Calculated results with some random noise added

approximate HSE06 predicts that a vacancy on the Hf site paired with an extra, interstitial H atom in HfO2 [Pca21] (remark: the host may rearrange around v_Hf–H_i(+1); the host may rearrange around v_Hf–H_i(0)) has a transition level for +1/0 relative to the VBM of 1.26 eV.